Surrogate-model predictions

compound & space group & system & method & remark & thermodynamic -3/-4 level above the valence band [eV] \\
\hline
monoclinic HfO2 & P21/c & nearest-neighbor pair of strontium substituting for hafnium and iron replacing a hafnium atom & ML-HSE06 & shallow levels aren't counted & 3.97 \\